| crystal | space group | case | method | result |
|---|---|---|---|---|
| Y12Rh6Cu | Im-3 | (110) surface | ML-RPBE | ΔE_CO* (RPBE) -2.05 eV |
| Ti5SnB2 | I4/mcm | (001) surface | ML-BEEF-vdW, on RPBE's structures | adsorption energy ΔE_H calculated with the BEEF-vdW functional -0.91 eV |
| LaPtCuAl5 | Imm2 | (101) surface | ML-DFT (r2SCAN) | energy of oxygen adsorption with the regularized-restored SCAN (r²SCAN) functional -2.24 eV |
| RbPrSe2 | R-3m | (0001) surface | an ML model of the study of adsorption in HSE06 (starting from r²SCAN's structures) | E_ad of F using HSE06 0.09 eV |
| ZrNb | P4/nmm | (001) surface | ML-RPBE | E_ad of N using RPBE -2.90 eV |
| LaPt3 | Pm-3m | (111) surface | ML-RPBE | E_ad of H using RPBE -0.57 eV |
| Y3AlSi4 | Immm | (112) surface | ML-RPBE | E_ad of C using RPBE 2.57 eV |
| TmCd3 | Cmcm | (001) surface | an ML model of the study of adsorption in HSE06 (starting from r²SCAN+rVV10's structures) | E_ad of H using HSE06 -0.32 eV |
| WCo2C | Cmcm | (001) surface | ML-DFT (r2SCAN) | energy of oxygen adsorption with the regularized-restored SCAN (r²SCAN) functional -1.16 eV |
| Ba2GaOs10Pd4Au6 | P1 | (010) surface | an ML model of the study of adsorption in HSE06 (starting from r²SCAN's structures) | H2O adsorption energy (HSE06) -0.59 eV |
| LiNi2V | P4/mmm | (111) surface | ML-RPBE | E_ad of N using RPBE -1.35 eV |
| BaGe | Cmcm | (021) surface | ML-RPBE | ΔE_CO* (RPBE) -0.73 eV |
| ScVMn4 | F-43m | (310) surface | ML-DFT (r2SCAN) | energy of sulfur adsorption with the regularized-restored SCAN (r²SCAN) functional -3.47 eV |
| Ti2Nb8Rh | C2/m | (112) surface | ML-RPBE | ΔE_CO* (RPBE) -2.39 eV |
| CrP4O12 | P21 | (10-2) surface | ML-BEEF-vdW, on RPBE's structures | BEEF-vdW adsorption energy of OOH 4.05 eV |
| Gd2HfB4 | C2/m | (001) surface | ML-DFT (r2SCAN) | r2SCAN E_ad(CO) -1.71 eV |